Values estimated by a neural network (not calculations):

Q: What does ML-r²SCAN+rVV10 give for single-layer GaSe on an Os(0001) electrode?
A: The unrelaxed W_sep is 0.99 J/m².

Task: estimate the ML-r²SCAN+rVV10 result for single-layer SnS on a HfTe2 electrode.
Answer: unrelaxed W_sep 0.30 J/m²

Q: What does ML-r²SCAN+rVV10 give for single-layer BiOBr on an AuIn2(111) electrode?
A: The unrelaxed W_sep is 0.28 J/m².

Task: estimate the ML-r²SCAN+rVV10 result for single-layer SnS2 on a Ru(11-20) electrode.
Answer: unrelaxed W_sep 7.41 J/m²

Q: What does ML-r²SCAN+rVV10 give for single-layer WSi2N4 on a Rh(100) electrode?
A: The unrelaxed W_sep is 0.60 J/m².

Task: estimate the ML-r²SCAN+rVV10 result for monolayer MoS2 on Pd(110).
Answer: unrelaxed W_sep 1.66 J/m²

Q: What does ML-r²SCAN+rVV10 give for single-layer GeS on a graphite electrode?
A: The unrelaxed W_sep is 0.33 J/m².

Q: What does ML-r²SCAN+rVV10 give for single-layer TiS3 on a Zn(0001) electrode?
A: The unrelaxed W_sep is 0.50 J/m².